# ML estimates for real and hypothetical materials

LiMnGaF6 in P-31c | ML-HSE | predicted band-gap energy 5.62 eV
Sr4BeBi4As in R32 | ML-HSE | predicted band-gap energy 0.00 eV
a-Te0.42Hf0.34La0.24O1.88 | ML-r2SCAN+rVV10 (remark: a learned potential made the glass) | density 6.63 g/cm^3
amorphous SiO2/HfO2 with a mixed-oxide dipole layer (75% Tb, 25% Po) | ML-r²SCAN (remark: a learned potential made the glass; this method failed a lab check; the HfO2 is largely crystalline) | V_t shift -0.698 V